Compound, Method, Interface energy [J/m²]
Nb5Si3/AlN (10-10) Schottky contact, ML-r²SCAN, 2.67